Within ML-r2SCAN+U, GdCu<sub>3</sub>O<sub>8</sub>Se<sub>2</sub>Cl (space group Pmmn, No. 59) is found to have a μ<sub>0M</sub> of 0.364 T.

RbCu2Al3O6 (space group R-3m) was studied in ML-r2SCAN meta-GGA, where its μ<sub>0M</sub> equals 0.005 T.

Within ML-r2SCAN meta-GGA, SnNi<sub>16</sub>Mn<sub>15</sub> (space group Fm-3m, No. 225) is found to have a μ<sub>0M</sub> of 2.044 T.

Fe<sub>3</sub>InO<sub>6</sub> (space group P2<sub>1</sub>2<sub>1</sub>2<sub>1</sub>, No. 19) was studied in ML-r2SCAN+U+rVV10, where its μ<sub>0M</sub> equals 0.004 T.

MnNa<sub>4</sub>O<sub>4</sub> (space group P-1, No. 2) was studied in ML-r2SCAN meta-GGA, where its μ<sub>0M</sub> equals 0.270 T.

Within ML-r2SCAN+U, FeZnO<sub>2</sub> (space group C2/m, No. 12) is found to have a μ<sub>0M</sub> of 0.000 T.

CuPt<sub>5</sub> (space group C2/m, No. 12) was studied in ML-r2SCAN meta-GGA, where its μ<sub>0M</sub> equals 0.077 T.

Within ML-r2SCAN meta-GGA, Ni<sub>8</sub>Co<sub>3</sub>Nd<sub>3</sub>B<sub>4</sub> (space group P6/mmm, No. 191) (remark: 4f moments left out) is found to have a μ<sub>0M</sub> of 0.032 T.

MnAg<sub>5</sub>Te<sub>6</sub> (space group C2/m, No. 12) was studied in ML-r2SCAN+rVV10, where its μ<sub>0M</sub> equals 0.142 T.

IrRb<sub>2</sub>Br<sub>5</sub>Cl (space group I4mm, No. 107) was studied in ML-r2SCAN+rVV10, where its μ<sub>0M</sub> equals 0.036 T.

Within ML-r2SCAN meta-GGA, Mn<sub>2</sub>CuSiAl<sub>4</sub> (space group C2/m, No. 12) is found to have a μ<sub>0M</sub> of 0.002 T.

Mo<sub>8</sub>Ir<sub>7</sub>Nb<sub>14</sub>Te<sub>8</sub>S<sub>32</sub> (space group R3m, No. 160) was studied in ML-r2SCAN meta-GGA, where its μ<sub>0M</sub> equals 0.013 T.